These calculated values have been blurred a little, so none is exact.

For Al_i migration in tetragonal ZrO2 (q = +3) (remark: 1 of the search's elastic bands or relaxations gave no result, which could hide a lower path; The r2SCAN search in 96 sites also met a path whose top is at only about 2.1 eV), the upper-bound estimate of the three-dimensional migration energy barrier at the approximate r²SCAN level of theory is about 3.3 eV.
[approximate r²SCAN] The upper-bound estimate of the three-dimensional migration energy barrier for Li_i migration in zircon-type ZrSiO4 (q = +1) is 1.45 eV.
For Fe_i migration in ordered ferroelectric Hf0.5Zr0.5O2 (q = 0, unpaired electrons: 2), the upper-bound estimate of the three-dimensional migration energy barrier expected from approximate r²SCAN is 3.19 eV.
Approximate r²SCAN upper-bound estimate of the three-dimensional migration energy barrier for diffusion of the Ni_Zn-V_Zn complex in wurtzite ZnO (q = -2, unpaired electrons: 2): 1.28 eV.
Estimated upper-bound estimate of the three-dimensional migration energy barrier for Ni_i migration in orthorhombic YF3 (q = 0) (approximate r²SCAN): about 0.89 eV.
Going by approximate r²SCAN, the upper-bound estimate of the three-dimensional migration energy barrier for Ta migration by the vacancy mechanism in HfO2 (Pca21, polar orthorhombic, on Hf's site, paired with a vacancy of Hf, charge -3) should be about 4.48 eV.
In this work, the upper bound to the energy barrier for 2D migration in the (2 0 -1) plane for Fe_i migration in β-Ga2O3 (q = +2, unpaired electrons: 4) at the approximate r²SCAN level is about 0.95 eV.
The value we adopt for the approximate r²SCAN upper-bound estimate of the three-dimensional migration energy barrier of Zr migration by the interstitial mechanism in WSe2 (P63/mmc, bulk 2H, charge +2, unpaired electrons: 2) (remark: r2SCAN's barrier changed by -0.15 eV from the smaller supercell to the larger, so it may not be converged in the cell's size) is 4.1 eV.
Within approximate r²SCAN, the upper-bound estimate of the three-dimensional migration energy barrier for Al_i migration in orthorhombic YF3 (q = +1) comes to about 1.15 eV.
At the approximate r²SCAN level, the upper-bound estimate of the three-dimensional migration energy barrier for Si_i migration in hexagonal La2O3 (q = +4) (remark: The lowest form's or the saddle's largest moves, in the smaller cell and then in HSE06, add up to over 0.8 Å, so HSE06's value is less sure) is about 3.28 eV.
Here the upper-bound estimate of the three-dimensional migration energy barrier for C_i migration in orthorhombic YF3 (q = +4) is given by approximate r²SCAN as 2.80 eV.
According to approximate r²SCAN, the upper-bound estimate of the three-dimensional migration energy barrier for Mg_i migration in β-Ga2O3 (q = +2) equals about 0.82 eV.
Our approximate r²SCAN estimate of the upper-bound estimate of the three-dimensional migration energy barrier for Pt_i migration in 4H-SiC (q = +2) is about 3.1 eV.
Note on Ni_i migration in wurtzite AlN (q = 0): upper-bound estimate of the three-dimensional migration energy barrier with approximate r²SCAN is about 1.71 eV.
Within approximate r²SCAN, the upper-bound estimate of the three-dimensional migration energy barrier for Ti_i migration in rutile GeO2 (q = +4) (remark: In r2SCAN a form with the displaced host atom further from the guest, or the host further rearranged, lies up to 0.3 eV below the lowest compact form) comes to about 1.28 eV.
The approximate r²SCAN number for the upper-bound estimate of the three-dimensional migration energy barrier of F_i migration in bulk 2H-MoS2 (q = -1) (remark: r2SCAN's barrier changed by -0.11 eV from the smaller supercell to the larger, so it may not be converged in the cell's size) is 3.97 eV.
For diffusion of the B_Si-V_Si complex in orthorhombic NiSi, the upper-bound estimate of the three-dimensional migration energy barrier at the approximate r²SCAN level of theory is 1.88 eV.
